BaSr3HfSnO7S [C2/m]
functional: ML-PBEsol+U
static dielectric constant: 21.9

P63/mcm Sc5Si3(10-10) on Pca21 HfO2(110), fit 3
functional: ML-r2SCAN+rVV10 with HSE06 band edges
remark: this method failed a lab check
electron barrier height: 1.27 eV

Te-S-Ge-In glass (13 at.% S, 12 at.% Ge and 7 at.% In, balance Te)
functional: ML-r2SCAN with HSE06's shift
remark: a learned potential made the glass; this method failed a lab check
estimated Tauc optical gap: 0.66 eV

intermetallic Nb12ZnAl3 [Pmmm]
functional: ML-DFT (r2SCAN)
plasma energy ħω_p: 3.34 eV

R-3 ZnPdF6(01-12) on P-3m1 SrMg2Sb2(0001)
functional: ML-r2SCAN+rVV10
remark: this method failed a lab check
separation work: 2.66 J/m^2

molybdenum gallium silicide (Mo2GaSi3) [P4mm], molybdenum vacancy diffusion, path: the easiest
functional: ML-r2SCAN on a learned potential's paths
migration barrier Em: 2.97 eV

amorphous Si76Hf24 oxynitride with 26% N
functional: ML-r2SCAN+rVV10
remark: a learned potential made the glass
formation energy relative to the pure elements: -2.55 eV per atom

Rh7GaSi2 [I4/mmm]
functional: ML-DFT (r2SCAN)
estimated bandgap: 0.00 eV

P2FeAlO6 [P1]
functional: ML-r2SCAN+U
bulk modulus B: 53 GPa

francium zinc iodide (FrZnI3) [Pbca]
functional: ML-hybrid DFT (HSE06)
estimated bandgap: 4.08 eV

sodium cerium selenide (NaCeSe2) [R-3m]
functional: ML-DFT (r2SCAN)
isotopically pure average lattice thermal conductivity at 300 K (r2SCAN, BTE): 3.5 W m-1 K-1

C38H8F20Mo2P2O8 [P-1]
functional: ML-hybrid DFT (HSE06)
estimated bandgap: 2.58 eV